{"formula": "amorphous Si56Al29Ge15 oxide", "xc": "ML-r2SCAN+rVV10", "remark": "a learned potential made the glass", "formation energy relative to the pure elements [eV/atom]": -2.80}
{"formula": "glassy Si0.5Pb0.5O1.5", "xc": "ML-r2SCAN+rVV10", "remark": "a learned potential made the glass", "elastic modulus (E) [GPa]": 41.4}